Neural-network predictions for possibly hypothetical materials (not calculations).

Calculations on P42/mnm SnO2(100) on Fd-3m CoAl2O4(110) with ML-r2SCAN+rVV10 with HSE06 band edges yield a valence offset (film less substrate) of -1.70 eV.